{"formula": "Y12Fe2Rh3", "sg": "I4/mmm", "xc": "ML-r2SCAN", "elastic tensor component C33 [GPa]": 84}
{"formula": "BaErGe4Te3Rh3", "sg": "C2/m", "xc": "ML-r2SCAN", "elastic tensor component C33 [GPa]": 120}
{"formula": "BaNi2As6Pd12", "sg": "P-3", "xc": "ML-r2SCAN", "elastic tensor component C33 [GPa]": 184}
{"formula": "Ta2PdSe2S4", "sg": "C2/m", "xc": "ML-r2SCAN+rVV10", "elastic tensor component C33 [GPa]": 161}
{"formula": "calcium hexafluoroarsenate", "sg": "I-42d", "xc": "ML-r2SCAN", "elastic tensor component C33 [GPa]": 27}
{"formula": "CoMgPd6", "sg": "P-4m2", "xc": "ML-r2SCAN", "elastic tensor component C33 [GPa]": 201}
{"formula": "Sr3Ir2In3", "sg": "C2/m", "xc": "ML-r2SCAN", "elastic tensor component C33 [GPa]": 75}
{"formula": "SrMg2Sc4B4O14", "sg": "Cm", "xc": "ML-r2SCAN", "elastic tensor component C33 [GPa]": 228}
{"formula": "Ba2RaY3V3O12", "sg": "P3m1", "xc": "ML-r2SCAN+rVV10", "elastic tensor component C33 [GPa]": 253}
{"formula": "K4GeBi2O7", "sg": "P43212", "xc": "ML-r2SCAN", "elastic tensor component C33 [GPa]": 72}
{"formula": "PdMn3O7", "sg": "R-3", "xc": "ML-r2SCAN+U", "elastic tensor component C33 [GPa]": 177}
{"formula": "Cu6WGeS8", "sg": "P63mc", "xc": "ML-r2SCAN", "elastic tensor component C33 [GPa]": 121}
{"formula": "Ta5Nb4Mo", "sg": "P4/mmm", "xc": "ML-r2SCAN", "elastic tensor component C33 [GPa]": 283}
{"formula": "InCu3Bi24Pt9Au7", "sg": "I4mm", "xc": "ML-r2SCAN", "elastic tensor component C33 [GPa]": 120}
{"formula": "Sr2NF", "sg": "R-3m", "xc": "ML-r2SCAN+rVV10", "elastic tensor component C33 [GPa]": 87}
{"formula": "Mg8Zr7MnAlO25", "sg": "P2/m", "xc": "ML-r2SCAN", "elastic tensor component C33 [GPa]": 253}
{"formula": "PuTa2As4S8", "sg": "Pca21", "xc": "ML-r2SCAN", "elastic tensor component C33 [GPa]": 87}
{"formula": "La9Tb6Bi25", "sg": "Cmmm", "xc": "ML-r2SCAN", "elastic tensor component C33 [GPa]": 83}
{"formula": "Ti6Ga2Si6Ag", "sg": "P4/mbm", "xc": "ML-r2SCAN", "elastic tensor component C33 [GPa]": 209}
{"formula": "Cs2HgSiSe4", "sg": "Fddd", "xc": "ML-r2SCAN", "elastic tensor component C33 [GPa]": 28}
{"formula": "Zn2Cd9GaAgTe7Se6", "sg": "I-42m", "xc": "ML-r2SCAN+rVV10", "elastic tensor component C33 [GPa]": 60}
{"formula": "GdAsCr2O8", "sg": "F222", "xc": "ML-r2SCAN+U", "elastic tensor component C33 [GPa]": 249}
{"formula": "TbYAg8P4", "sg": "P42/mnm", "xc": "ML-r2SCAN", "elastic tensor component C33 [GPa]": 145}
{"formula": "Sr3Hf5Al3Sn4Ru4", "sg": "Pm", "xc": "ML-r2SCAN", "elastic tensor component C33 [GPa]": 127}
{"formula": "SrSbO2Cl", "sg": "Cmcm", "xc": "ML-r2SCAN", "elastic tensor component C33 [GPa]": 155}
{"formula": "Sr7Al12CoPd4", "sg": "P-62m", "xc": "ML-r2SCAN", "elastic tensor component C33 [GPa]": 96}
{"formula": "Ca2Rh2GaSn3", "sg": "Cm", "xc": "ML-r2SCAN", "elastic tensor component C33 [GPa]": 110}
{"formula": "HfP2", "sg": "P21/m", "xc": "ML-r2SCAN+rVV10", "elastic tensor component C33 [GPa]": 244}
{"formula": "ZrTaS", "sg": "P4/nmm", "xc": "ML-r2SCAN+rVV10", "elastic tensor component C33 [GPa]": 110}
{"formula": "Ge5MgCu4", "sg": "P4/mmm", "xc": "ML-r2SCAN", "elastic tensor component C33 [GPa]": 131}
{"formula": "BaZn2BP", "sg": "C2/m", "xc": "ML-r2SCAN", "elastic tensor component C33 [GPa]": 102}
{"formula": "Sc4ZnSi", "sg": "P4/mcc", "xc": "ML-r2SCAN", "elastic tensor component C33 [GPa]": 115}